Approximate values from a learned model for known or invented materials (not first-principles results):

amorphous As₂₅Se₅Si₈Te₆₂ / ML-r2SCAN with HSE06's shift (remark: a learned potential made the glass; this method failed a lab check) / predicted optical band gap (Tauc) 0.77 eV
amorphous Ti₀.₇Hf₀.₁₇Si₀.₁₃O₂ / ML-r2SCAN with HSE06's shift (remark: a learned potential made the glass; this method failed a lab check) / predicted optical band gap (Tauc) 4.15 eV
amorphous Si₀.₆₄Y₀.₂Al₀.₁₆OxNy (N/(N+O) = 0.19) / ML-r2SCAN with HSE06's shift (remark: a learned potential made the glass; this method failed a lab check) / predicted optical band gap (Tauc) 5.40 eV
amorphous Si₀.₅Ti₀.₅O₂ / ML-r2SCAN with HSE06's shift (remark: a learned potential made the glass; this method failed a lab check) / predicted optical band gap (Tauc) 4.52 eV
amorphous Si₀.₇₆Hf₀.₂₄OxNy (N/(N+O) = 0.45) / ML-r2SCAN with HSE06's shift (remark: a learned potential made the glass; this method failed a lab check) / predicted optical band gap (Tauc) 4.22 eV
amorphous As₂₆Ga₂₆Se₃₅Te₁₃ / ML-r2SCAN with HSE06's shift (remark: a learned potential made the glass; this method failed a lab check) / predicted optical band gap (Tauc) 1.19 eV
amorphous As₄₁Sb₁₇Te₄₂ / ML-r2SCAN with HSE06's shift (remark: a learned potential made the glass; this method failed a lab check) / predicted optical band gap (Tauc) 0.61 eV
amorphous La₀.₃₈Zr₀.₂₈Ta₀.₂Si₀.₁₄O₁.₉₁ / ML-r2SCAN with HSE06's shift (remark: a learned potential made the glass; this method failed a lab check) / predicted optical band gap (Tauc) 5.21 eV